Estimates, from a fitted model

# ML-estimated heat of formation [eV atom⁻¹]; ML-estimated tensile modulus [GPa]; ML-estimated volume per atom [Å³/atom]; ML-estimated shear modulus μ [gigapascals]
CuTi2Co3 (#194) | -0.30 186 12.8 66
YGeCl7 | -1.70 17.6 29 6.9
MnNaH2SiO5 | -2.13 101 9.9 39.9
H3Tb | -0.63 128 9.8 53
Al4GeO4 | -2.38 144 14.2 57
ErCd2 | -0.37 85 24 32.6
Cu(HS)2 | -0.22 38.4 14.1 14.6
magnesium hexafluorostannate | -3.20 60 13.5 30.5
Ba5Ir2N10 | -0.53 72 18.4 28.3
Rh8Sn6Nd | -0.60 170 17.7 63
antimony(V) fluoride | -2.26 34.3 15.1 14.5
Rh2B | -0.26 200 11.4 73
ScPrNi2 | -0.37 64 19.1 22.8
BaSiS3 (#221) | -1.62 44.2 25 17.4
NiReLi6PCl12 | -1.51 26.4 21 10.3
PdK6S4 | -1.19 31.8 29 12.1
LaPb2 | -0.62 59 31 21.9
K3TlS2 | -1.05 22.8 32 8.8
PtLaAs | -1.35 111 22 41.6
MnHfSr2CO7 | -2.92 124 13.0 51
TeO (P4/nmm) | -0.82 62 18.8 25.3
ScRbF4 | -3.88 70 16.3 27.3
LaPr3O3N2 | -2.81 137 17.0 52
Na2Sr3Te4O16 | -1.93 116 13.4 46.1